Estimates for ideal, clean interfaces

Formula	Functional	Remark	Work of separation [J/m²]
I41/amd Sn(101) on R-3m Ba3V2O8(0001)	estimated r2SCAN+rVV10	this method failed a lab check: work of separation	0.39
cubic K2Pt(110) covered by rhombohedral RbTbSe2(10-14)	estimated r2SCAN+rVV10	-	0.56
cubic LaP(100) covered by zinc-blende BeTe(110)	estimated r2SCAN+rVV10	-	0.48
PbF2(111) with a W(110) overlayer	estimated r2SCAN+rVV10	this method failed a lab check: a work of adhesion's change between two substrates	1.07
Fm-3m ZrN(100) on Fddd TiSi2(111)	estimated r2SCAN+rVV10	-	1.75
rhombohedral RbSmO2(0001) covered by hexagonal Mg(10-10)	estimated r2SCAN+rVV10	this method failed a lab check: work of separation	0.23
hexagonal TaB2(10-11) covered by fcc Th(111)	estimated r2SCAN+rVV10	-	3.01
rhombohedral NaBiO3(0001) covered by rhombohedral La4Ti3O12(01-12)	estimated r2SCAN+rVV10	-	1.28
tetragonal Zr3GeO8(001) covered by orthorhombic Sr2Si(100)	estimated r2SCAN+rVV10	-	1
tetragonal NbP(001) covered by monoclinic Nb2Se(001)	estimated r2SCAN+rVV10	-	3.14
β′-NbRu(101) covered by cubic DyH2(110)	estimated r2SCAN+rVV10	-	2.53
trigonal MgCl2(0001) covered by pyrochlore Bi2Ru2O7(111)	estimated r2SCAN+rVV10	this method failed a lab check: work of separation	0.38